{"formula": "RhPb on H-terminated diamond(111)", "xc": "ML-r2SCAN with HSE06 band edges", "remark": "this method failed a lab check", "n-type Schottky barrier [eV]": 4.8}